Calculated results with some random noise added

Crystal & Symmetry & System & Theory & Trap depth Ec − Et (−1/−2) [eV] \\
\hline
α-quartz SiO2 & P3221 & Mg-on-Si substitution (MgSi) & approximate HSE06 & 4.84 \\